Surrogate-model predictions

ML-HSE06 predicts that As on O's site next to Sc on Ti's site in tetragonal SrTiO3 (remark: shallow levels aren't counted) has a 0/-1 level relative to the VBM of 2.08 eV.
ML-estimated r2SCAN predicts that Ti in interstitial configuration in charge state +2 in crystalline InGaZnO4, with Ga and Zn ordered in rows has a migration barrier of 1.11 eV.
ML-HSE06 predicts that Se substituting for O next to a single Li interstitial in α-quartz SiO2 (space group P3221) (remark: shallow levels aren't counted) has a thermodynamic +3/+1 level above the valence band of 0.15 eV.
ML-HSE06 predicts that As_int with charge +1 in BeO (space group P63mc) (wurtzite) has a long-range migration barrier of 1.09 eV.
ML-predicted HSE06 predicts that the Sn_Sc-Zn_Sc pair in bixbyite Sc2O3 (remark: shallow levels aren't counted) has a position of the +2/+1 level above the VBM of 0.53 eV.
ML-estimated HSE06 predicts that a complex of P at a Si site and interstitial K in 3C-SiC has a binding energy in the neutral charge state of -0.51 eV.
ML-predicted HSE06 predicts that a complex of the O_Zn substitutional defect and S at a site normally held by O at nearest-neighbour separation in B4 ZnO has a complex binding energy with E_F at the valence band's top of 1.36 eV.
ML-estimated HSE06 predicts that interstitial F next to interstitial Li in monoclinic HfO2 (space group P21/c) has a pair binding energy at total charge 0 of 0.67 eV.